Estimates for ideal, clean interfaces

Q: What does ML-estimated r2SCAN+rVV10 give for Fd-3m YRh2(100) with a Fd-3m bismuth ruthenate (100) overlayer?
A: The work of separation is 4.48 J/m².

Q: What does ML-estimated r2SCAN+rVV10 give for Pnnm bismuth oxysulfide (021) with a R-3m RbHoS2(0001) overlayer?
A: The work of separation is 0.48 J/m².

Task: estimate the ML-estimated r2SCAN+rVV10 result for potassium(110) on top of tungsten disilicide (110) (remark: this method has passed no lab check, and failed one on pairs that react).
Answer: work of separation 1.03 J/m²

Task: estimate the ML-estimated r2SCAN+rVV10 result for I4/mcm pentaniobium trisilicide (100) with a Fm-3m lanthanum monotelluride (100) overlayer.
Answer: work of separation 2.04 J/m²

Task: estimate the ML-estimated r2SCAN+rVV10 result for I41/amd YSi2(001) on P21/m PbTi3O7(001) (remark: this method failed a lab check: work of separation).
Answer: work of separation 0.95 J/m²

Task: estimate the ML-estimated r2SCAN+rVV10 result for Zr(0001) on Ta3N5(110) (pseudobrookite structure) (remark: this method failed its lab check).
Answer: work of separation 3.75 J/m²

Task: estimate the ML-estimated r2SCAN+rVV10 result for Cmcm Zr3AlN(010) with a Pm-3m MgAu(110) overlayer.
Answer: work of separation 3 J/m²

Task: estimate the ML-estimated r2SCAN+rVV10 result for I-4m2 KGa3(112) on I-4 ZnIn2Te4(100).
Answer: work of separation 0.91 J/m²

Q: What does ML-estimated r2SCAN+rVV10 give for Fm-3m LaS(100) on P21/m HfSe3(10-1) (remark: this method failed a lab check: work of separation)?
A: The work of separation is 1.78 J/m².

Task: estimate the ML-estimated r2SCAN+rVV10 result for F-43m cadmium telluride (111)B with a Pa-3 palladium diantimonide (111) overlayer (remark: this method failed a lab check: work of separation).
Answer: work of separation 1.42 J/m²

Q: What does ML-estimated r2SCAN+rVV10 give for I-42d copper indium diselenide (110) with a Cmcm thallium iodide (111) overlayer?
A: The work of separation is 0.34 J/m².

Q: What does ML-estimated r2SCAN+rVV10 give for P-6m2 tungsten mononitride (10-10) with a P63/mmc cobalt(10-10) overlayer?
A: The work of separation is 2.67 J/m².

Task: estimate the ML-estimated r2SCAN+rVV10 result for P63/mmc TaS2(0001) on Fm-3m Co2FeSi(100).
Answer: work of separation 1.96 J/m²

Q: What does ML-estimated r2SCAN+rVV10 give for P-3m1 PtTe2(0001) on Pm-3n V3Ge(100)?
A: The work of separation is 2.11 J/m².

Q: What does ML-estimated r2SCAN+rVV10 give for Cmcm ZrSi2(001) on P63/m PrBr3(10-11) (remark: this method failed a lab check: work of separation)?
A: The work of separation is 0.5 J/m².

Task: estimate the ML-estimated r2SCAN+rVV10 result for Fm-3m DyH2(111) on I41/amd Sn(101).
Answer: work of separation 1.34 J/m²

Task: estimate the ML-estimated r2SCAN+rVV10 result for P-4m2 InGaSb2(100) [zincblende (110)] with a Pm-3n trimolybdenum silicide (100) overlayer (remark: this method failed a lab check: work of separation).
Answer: work of separation 2.5 J/m²

Q: What does ML-estimated r2SCAN+rVV10 give for Im-3m tantalum(100) with a Pm-3m ScPt(110) overlayer?
A: The work of separation is 3.31 J/m².

Task: estimate the ML-estimated r2SCAN+rVV10 result for P63/mmc Ti2AlC(0001) with a Pm-3m Pd3Sn(111) overlayer.
Answer: work of separation 4.24 J/m²

Q: What does ML-estimated r2SCAN+rVV10 give for Fm-3m neodymium monotelluride (100) with a Fm-3m hafnium nitride (100) overlayer?
A: The work of separation is 1.17 J/m².

Task: estimate the ML-estimated r2SCAN+rVV10 result for Pnma dinickel silicide (100) with a Pnnm Ti2Se(110) overlayer.
Answer: work of separation 3.83 J/m²

Q: What does ML-estimated r2SCAN+rVV10 give for I4/mcm pentavanadium trisilicide (110) with a P21/c Pt5Se4(001) overlayer?
A: The work of separation is 2.85 J/m².

Q: What does ML-estimated r2SCAN+rVV10 give for Im-3m cesium(100) with a Cmcm scandium digermanide (010) overlayer?
A: The work of separation is 1.12 J/m².

Task: estimate the ML-estimated r2SCAN+rVV10 result for F-43m ZnS(111)B on Cmcm BaZnOS(001).
Answer: work of separation 0.62 J/m²

Task: estimate the ML-estimated r2SCAN+rVV10 result for Fdd2 palladium tetrafluoride (110) with a P-3m1 neodymium oxide (01-11) overlayer.
Answer: work of separation 2.86 J/m²

Q: What does ML-estimated r2SCAN+rVV10 give for P6/mmm NdGa2(0001) on Fd-3m YNi2(100)?
A: The work of separation is 3.01 J/m².

Task: estimate the ML-estimated r2SCAN+rVV10 result for titanium aluminide (101) on top of yttrium tantalate (010) (remark: this method failed a lab check: a work of adhesion's change between two substrates).
Answer: work of separation 1.43 J/m²

Q: What does ML-estimated r2SCAN+rVV10 give for P4/mmm CoPt(100) on I-42m V3S(110)?
A: The work of separation is 3.9 J/m².

Q: What does ML-estimated r2SCAN+rVV10 give for P63/mmc lanthanum(0001) with a P4/mmm MnPd(110) overlayer?
A: The work of separation is 2.73 J/m².

Q: What does ML-estimated r2SCAN+rVV10 give for Cu(111) on YPO4(100) (zircon structure) (remark: this method failed a lab check: a work of adhesion's change between two substrates)?
A: The work of separation is 0.76 J/m².

Task: estimate the ML-estimated r2SCAN+rVV10 result for Pm-3m TmTl(100) with an I4/mcm diiron boride (001) overlayer.
Answer: work of separation 4.15 J/m²

Task: estimate the ML-estimated r2SCAN+rVV10 result for lanthanum(001) on top of β-gallia-structured gallium oxide (010) (remark: this method failed a lab check: a work of adhesion's change between two substrates).
Answer: work of separation 3.2 J/m²